Rough figures, taken from calculations and perturbed at random

| Formula | Symmetry | Case | Functional | Remark | Result |
|---|---|---|---|---|---|
| 4H-SiC | - | nearest-neighbor pair of P replacing a Si atom and C on the Si site | approximate HSE06 | - | pair binding energy for a Fermi level at mid-gap -0.19 eV |
| alpha-Al2O3 | - | complex of C replacing an Al atom and Zn on the Al site | approximate HSE06 | - | binding energy (positive if they attract) (Fermi level at the valence band's top) 0.61 eV |
| monoclinic HfO2 | P21/c | complex of Al substituting for Hf and Mg at a Hf site | approximate HSE06 | the host may rearrange around Al_Hf–Mg_Hf(0); the host may rearrange around Al_Hf–Mg_Hf(-1) | 0/-1 thermodynamic level (from VBM) 0.91 eV |